# Predictions of a model fitted to DFT for materials that may not exist (not first-principles results)

According to ML-r2SCAN with HSE06 band edges, ScCu$_2$Ga/silicon(100) (remark: this method failed a lab check) has an electron barrier of 0.12 eV.